Estimated by a model fitted to DFT

Within ML-estimated r2SCAN+rVV10, cubic YPt3(100) with a cubic HfRu(110) overlayer is found to have a separation work of 4.98 J/m2.

cubic Rb2O(110) with a fcc Cu(111) overlayer was studied in ML-estimated r2SCAN+rVV10 (remark: this method failed a lab check: work of separation), where its separation work equals 0.89 J/m2.

Within ML-estimated r2SCAN+rVV10, P213 CoSi(110) on Fd-3m Fe3O4(100) is found to have a separation work of 2.03 J/m2.

monoclinic In2Ge2O7(010) with a hexagonal Tc(0001) overlayer was studied in ML-estimated r2SCAN+rVV10 (remark: this method failed a lab check: work of separation), where its separation work equals 1.87 J/m2.

Within ML-estimated r2SCAN+rVV10, the N-terminated TaN(11−21) (ε-TaN type)/Ag(111) interface (remark: this method has passed no lab check, and failed one on pairs that react) is found to have an ideal work of separation (W_sep) of 1.64 J/m2.

η′-Cu6Sn5(001) with a hexagonal NbN(10-10) overlayer was studied in ML-estimated r2SCAN+rVV10, where its separation work equals 1.49 J/m2.

Within ML-estimated r2SCAN+rVV10, rock-salt LiI(111) with a fcc Ag(110) overlayer (remark: this method failed a lab check: work of separation) is found to have a separation work of 0.6 J/m2.

Within ML-estimated r2SCAN+rVV10, rhombohedral MgB9N(0001) with a hexagonal Ti2AlC(0001) overlayer (remark: this method failed a lab check: work of separation) is found to have a separation work of 3.66 J/m2.

Within ML-estimated r2SCAN+rVV10, tetragonal Sn(110) with a B2 TiRe(110) overlayer is found to have a separation work of 3.11 J/m2.

Within ML-estimated r2SCAN+rVV10, c-BN(100) with a bcc Ta(110) overlayer (remark: this method failed a lab check: work of separation) is found to have a separation work of 4.28 J/m2.

Within ML-estimated r2SCAN+rVV10, tetragonal AgGaS2(101) with a hexagonal InGaO3(11-20) overlayer is found to have a separation work of 1.14 J/m2.

Within ML-estimated r2SCAN+rVV10, the Ca-terminated orthorhombic perovskite-type CaTiO3(010)/Pb(001) interface (remark: this method failed a lab check: a work of adhesion's change between two substrates) is found to have an ideal work of separation (W_sep) of 0.41 J/m2.

bcc Nb(100) with a fcc Pt(100) overlayer was studied in ML-estimated r2SCAN+rVV10, where its separation work equals 5.63 J/m2.

hexagonal Hf5Ge3(0001) with a body-centered tetragonal In(001) overlayer was studied in ML-estimated r2SCAN+rVV10, where its separation work equals 2.39 J/m2.

cubic LiBr(100) with a rhombohedral HgIn(01-12) overlayer was studied in ML-estimated r2SCAN+rVV10 (remark: this method failed a lab check: work of separation), where its separation work equals 0.34 J/m2.

Within ML-estimated r2SCAN+rVV10, cubic HfN(100) with a cubic LuS(100) overlayer is found to have a separation work of 1.08 J/m2.

Within ML-estimated r2SCAN+rVV10, the trigonal boria-type B2O3(01−11)/La(001) interface (remark: this method failed a lab check: a work of adhesion's change between two substrates) is found to have an ideal work of separation (W_sep) of 0.86 J/m2.

413 MAX phase AlTi4N3(0001) with a tetragonal HfSiS(001) overlayer was studied in ML-estimated r2SCAN+rVV10, where its separation work equals 3.08 J/m2.

Fd-3m ZrW2(100) on P-1 HfZrO4(001) [baddeleyite (001)] was studied in ML-estimated r2SCAN+rVV10 (remark: this method failed a lab check: work of separation), where its separation work equals 2.85 J/m2.

orthorhombic Ba2ZnAs2(010) with a tetragonal V5Si3(110) overlayer was studied in ML-estimated r2SCAN+rVV10 (remark: this method failed a lab check: work of separation), where its separation work equals 1.61 J/m2.

Within ML-estimated r2SCAN+rVV10, Ce(111) on NaTaO3(120) (orthorhombic perovskite structure) (remark: this method failed a lab check: a work of adhesion's change between two substrates) is found to have an ideal work of separation (W_sep) of 1.89 J/m2.

Within ML-estimated r2SCAN+rVV10, B2 HoRh(110) with a L12 ScRh3(110) overlayer is found to have a separation work of 3.81 J/m2.

Within ML-estimated r2SCAN+rVV10, the rock salt-type ScN(001)/Sn(100) interface (remark: this method failed its lab check) is found to have an ideal work of separation (W_sep) of 0.76 J/m2.

tetragonal YSi2(001) with a cubic LaPt2(111) overlayer was studied in ML-estimated r2SCAN+rVV10, where its separation work equals 2.93 J/m2.

Within ML-estimated r2SCAN+rVV10, tetragonal HfSiS(001) with an antiperovskite Ti3AlN(110) overlayer is found to have a separation work of 2.28 J/m2.

the Ti-terminated orthorhombic perovskite-type CaTiO3(010)/Ti(0001) interface was studied in ML-estimated r2SCAN+rVV10 (remark: this method failed a lab check: a work of adhesion's change between two substrates), where its ideal work of separation (W_sep) equals 3.13 J/m2.

Within ML-estimated r2SCAN+rVV10, cubic TiRu(100) with an orthorhombic Y4C5(100) overlayer is found to have a separation work of 2.59 J/m2.

Within ML-estimated r2SCAN+rVV10, trigonal InSiTe3(0001) with a fcc Pt(111) overlayer (remark: this method failed a lab check: work of separation) is found to have a separation work of 1.33 J/m2.

Fm-3m TaN(100) on Pnma Ca2Sn(100) was studied in ML-estimated r2SCAN+rVV10 (remark: this method failed a lab check: work of separation), where its separation work equals 0.96 J/m2.

P-6m2 WC(10-10) on P-3m1 Li2CeP2(0001) was studied in ML-estimated r2SCAN+rVV10 (remark: this method failed a lab check: work of separation), where its separation work equals 0.96 J/m2.

cubic FeRh(110) with a β-Ta2N(10-10) overlayer was studied in ML-estimated r2SCAN+rVV10, where its separation work equals 3.77 J/m2.

Within ML-estimated r2SCAN+rVV10, I4/m Zr5Te4(100) on Cmcm AgCuS(010) (remark: this method failed a lab check: work of separation) is found to have a separation work of 1.02 J/m2.